Estimated by a model fitted to DFT

| formula | symmetry | case | functional | remark | result |
|---|---|---|---|---|---|
| zinc-blende GaAs | F-43m | Cl on As's site next to Mg on Ga's site | estimated HSE06 | - | E_b (energy released on pairing) for neutral pair from neutral constituents 1.98 eV |
| alpha-aluminum oxide | - | Mg–Mg complex (Mg_Al–Mg_Al) | ML-predicted HSE06 | - | E_b (energy released on pairing) for (Mg_Al–Mg_Al)¹⁺ formed from Mg_Al⁰ + Mg_Al¹⁺ 0.51 eV |
| 4H-silicon carbide | No. 186 | N–Ag complex (N_i–Ag_Si) | estimated HSE06 | - | E_b (energy released on pairing) for (Ag_Si–N_i)³⁻ formed from Ag_Si²⁻ + N_i¹⁻ 0.25 eV |
| monoclinic hafnia | No. 14 | H–P complex (H_i–P_Hf) | estimated HSE06 | - | E_b (energy released on pairing) for (P_Hf–H_i)⁰ formed from P_Hf¹⁻ + H_i¹⁺ 1.88 eV |
| fluorite-type cobalt disilicide | No. 225 | Se–vacancy pair moving on the Co sublattice | ML-estimated r²SCAN | - | migration barrier 3.19 eV |
| alpha-quartz SiO2 | P3221 | Hf on Si's site next to Te on O's site | ML-estimated HSE06 | shallow levels aren't counted | trap depth E_c − E_t (3+/2+) 7.2 eV |
| wurtzite gallium(III) nitride | - | Mg–Ba complex (Mg_Ga–Ba_Ga) | ML-HSE06 | - | E_b (energy released on pairing) for (Ba_Ga–Mg_Ga)²⁻ formed from Ba_Ga¹⁻ + Mg_Ga¹⁻ -0.35 eV |
| Si | Fd-3m | N migration by the interstitial mechanism, diamond-cubic, charge 0 | ML-estimated HSE06 | - | migration barrier 1.09 eV |
| zircon (ZrSiO4) | - | Ge–Al complex (Ge_Si–Al_Si) | ML-predicted HSE06 | shallow levels aren't counted | trap depth E_c − E_t (1-/3-) 0.35 eV |
| monoclinic zirconium dioxide | - | S–Nb complex (S_O–Nb_Zr) | estimated HSE06 | shallow levels aren't counted | trap level E_t − E_v (5+/3+) 1.28 eV |
| cubic yttria | No. 206 | W–Al complex (W_Y–Al_Y) | ML-predicted HSE06 | shallow levels aren't counted | trap level E_t − E_v (1+/0) 4.48 eV |